Estimates, from a fitted model

For each compound: ML-estimated thermal conductivity [W/(m K)]; ML-estimated enthalpy of formation [eV/atom]; ML-estimated bulk modulus [GPa]
orthorhombic Ba2YCu3O6.165Ta0.685 (#47): 1.61 -2.4 100
cubic AsIn0.38Al0.62 (#216): 8.0 -0.48 71
Ba3Se7Zr2: 0.69 -1.9 56
Nd3SbO7: 1.75 -3.2 150
Se5As4: 1.25 -0.15 15
LiCdAs: 4.37 -0.55 52
AgNdS2: 1.01 -1.5 66
RbLiTiF6: 1.64 -3.4 29
BaMg2As2: 4.95 -1.1 45
CuCo1.08Sn0.92S4: 2.09 -0.53 80
NiGeSe3: 3.68 -0.38 37
ZnNiIn4S8: 1.67 -0.73 62
tetragonal Er26Ta8In9 (#127): 3.75 -0.32 70
Ge0.89Al0.11O2: 9.2 -2.1 80
YbScO3: 4.31 -3.8 180
K2Si0.06Ge1.94Se5: 0.81 -0.78 16
Mg2CrAg3Sb2P6: 1.36 -0.26 68
NbCoSi: 10.8 -0.70 220
HfSbIr: 7.5 -1.0 170
As0.74P0.26: 6.2 -0.01 34
CdS3: 1.61 -0.39 35
tetragonal SmAgW2 (#129): 17.1 0.09 120
K3LaAs2S8: 0.90 -1.1 19
Yb4Gd3NbGe4O21: 2.70 -3.1 140